Estimated by a model fitted to DFT

Compound  Symmetry  Case  Functional  Result
rock-salt MgO  -  one Li atom in place of a host Mg atom and the Y_Mg substitutional defect on neighbouring sites  ML-predicted HSE06  fixed-charge binding energy (q = 0) 0.56 eV
h-BN  P63/mmc  Ga on B's site next to Ti on B's site  ML-estimated HSE06  energy released by the reaction Ga_B(0) + Ti_B(+1) → Ga_B–Ti_B(+1) 0.22 eV
3C-SiC  F-43m  Cd on Si's site next to a vacancy of Si  ML-HSE06  binding energy associated with Cd_Si(-1) + v_Si(0) → Cd_Si–v_Si(-1) 0.95 eV
α-Al2O3  -  complex formed by silicon at the aluminum position and a vanadium interstitial  surrogate hybrid DFT (HSE06)  binding energy (positive if they attract) (Si_Al(-2) + vanadium_i(-1) → Si_Al–vanadium_i(-3)) 2.26 eV
alpha-quartz SiO2  P3221  one Be atom in place of a host Si atom as a nearest neighbour of Zr occupying one Si site  ML-HSE06  energy lowering upon pairing, Be_Si(-2) + Zr_Si(0) → Be_Si–Zr_Si(-2) 0.27 eV
diamond  -  K substituting for C with substitutional Ga on the C site as its nearest neighbour  estimated HSE06  binding energy (positive if they attract) (between neutral defects) 5.4 eV
zinc-blende ZnSe  -  Ta_Zn-O_i pair  ML-estimated HSE06  complex binding energy, Ta_Zn(-1) + O_i(0) → Ta_Zn–O_i(-1) 0.29 eV
silicon  -  Ag_Si-Al_Si pair  ML-HSE06  binding energy (positive if they attract) (Ag_Si(+1) + Al_Si(-1) + h⁺ → Ag_Si–Al_Si(+1)) 1.32 eV
alpha-quartz GeO2  P3121  complex of an extra K atom between lattice sites and Y occupying one Ge site at nearest-neighbour separation  surrogate HSE06  binding energy of the pair in charge state +1 0.73 eV
zinc-blende GaAs  -  first-neighbour pair formed by Ti at a site normally held by Ga and a single Se atom replacing As  ML-predicted HSE06  binding energy when E_F lies at mid-gap 0.16 eV
HfZrO4  Pc  first-neighbour pair formed by substitutional Ti on the Hf site and the Fe-on-Hf substitution, an ordered alloy  estimated HSE06  fixed-charge binding energy (q = +1) 0.14 eV
β-Si3N4  -  magnesium in place of one silicon atom next to a beryllium atom at an interstitial site  ML-estimated HSE06  neutral-state association energy 8.16 eV